Estimates for ideal, clean interfaces

| Compound | Method | Remark | W_sep [J/m²] |
|---|---|---|---|
| Pm-3m Cu3Au(110) on Pm-3m HoTl(110) | ML-r2SCAN+rVV10 | - | 2.88 |
| Ta₅Si₃(101) (I4/mcm) on top of ZrSi(001) (Cmcm) | ML-r2SCAN+rVV10 | - | 4.43 |
| Fm-3m Ag(110) on C2/m CuAl(10-1) | ML-r2SCAN+rVV10 | - | 2.52 |
| TmMg(100) (Pm3̄m) on top of K₂SO₄(001) (Pnma) | ML-r2SCAN+rVV10 | this method failed a lab check: work of separation | 0.5 |
| P63/mmc Nb2AlC(0001) on P3221 SiO2(10-10) | ML-r2SCAN+rVV10 | this method failed a lab check: work of separation | 3.46 |
| BeS(111)B (F4̄3m) on top of PbI₂(0001) (P6₃mc) | ML-r2SCAN+rVV10 | - | 0.25 |
| TiSi(001) (Pnma) on top of Cu₂HgSiSe₄(110) (Pmn2₁) | ML-r2SCAN+rVV10 | this method failed a lab check: work of separation | 1.19 |
| CuZn(110) on top of PdSi(011) | ML-r2SCAN+rVV10 | this method has passed no lab check, and failed one on pairs that react | 2.32 |